Surrogate-model predictions

Within estimated r²SCAN+rVV10, Na(110) in contact with TaSi2(0001) (remark: this method has passed no lab check, and failed one on pairs that react) is found to have a separation work of 1.23 J/m^2. orthorhombic Zr2Se(010)/trigonal Te(10-10) was studied in estimated r²SCAN+rVV10 (remark: this method failed a lab check: work of separation), where its ideal work of separation (W_sep) equals 2.43 J/m^2.